Estimates, from a fitted model

ML-estimated fundamental band gap [eV]:
NdLuO3, 5.43
AgCrCs2S4, 1.44
K2Cd3(B4Se7)4, 2.47
La3In0.25Nd0.75Ge0.5S7, 2.41
Si0.95Sn0.05, 0.96
As0.35Sb1.65Se2.73S0.27, 1.18
MgCu5O8, 1.01
Nd4Si3S12, 3.01